Calculated results with some random noise added

Sn on Hf's site next to interstitial Cu in baddeleyite-type HfO2 was studied in approximate HSE06 (remark: some electrons of Sn_Hf–Cu_i(-3) may be the host's own; the host may rearrange around Sn_Hf–Cu_i(-3)), where its -1/-3 thermodynamic level (from VBM) equals 4.63 eV.
Bi on Si's site next to S on Si's site in diamond cubic Si (space group Fd-3m) was studied in approximate HSE06, where its neutral complex dissociation energy equals 1.15 eV.
Within approximate HSE06, an interstitial H atom paired with one H atom in an interstitial position at nearest-neighbour distance in β-SiC is found to have a binding energy with the Fermi level at the conduction band's bottom of 0.25 eV.